In place of calculations or measurements, all entries below give a machine-learned model's estimate of what the named method would yield. Some random noise has been added.

Modelling a layer of Cu (001) on a substrate of TiSi-ended Ti5Si3 (0001) with nitrogen at a coverage of 0.53 ML sandwiched between them (remark: not checked against measurements) with estimated r2SCAN, one finds that the impurity-modified work of separation is 0.9 J/m².
The estimated r2SCAN result for the segregation energy (dopant energy at the best interface site minus that inside the semiconductor) of the Mn_i defect at the interface of YPb2 on Si (111) (remark: an idealized interface) is -0.55 eV.
Entry for the complex formed by Cu in an interstitial position and substitutional Au in diamond-cubic Ge: estimated HSE06 binding energy E_b (neutral defects, energy cost of separating the pair) = 1.24 eV.
In the case of a Li interstitial defect next to a Sr-for-Si substitution in 4H-carborundum (P6₃mc), the binding energy (positive if they attract) (between neutral defects) from estimated HSE06 is 2.5 eV.
Property: binding energy of the added interstitial; system: the Ti_i defect bound to a vacancy with one C on neighbouring lattice sites in silicon-I (remark: all defects neutral); estimated HSE06 value: 4.2 eV.
Our estimated r2SCAN estimate of the segregation energy (negative when the best interface site is more stable than a site inside the semiconductor) for one fluorine atom in an interstitial position at the Er (hcp)/Si (100) interface (remark: an idealized interface) is about -4.5 eV.
Checked the estimated r2SCAN work of separation (relaxed separated slabs minus the joined interface, per unit area, with the impurity on its preferred side) for an interface holding hydrogen impurities at 1.4e15 cm⁻² between Zn (0001) and MoSi2 (110) (remark: not checked against measurements) and got 0.70 J/m².
Evaluating the work of separation after relaxation for baddeleyite-structured HfO2 (-111) coated with TiAl (101), with carbon at a dose of 3.1e14 cm^-2 at the boundary (remark: not checked against measurements) with estimated r2SCAN gives about 1.35 J/m².
The short answer is that the estimated r2SCAN best-site segregation energy (interface minus semiconductor interior) for the La/Ge (110) interface with aluminum at an interstitial site (remark: an idealized interface) is about -3.27 eV.
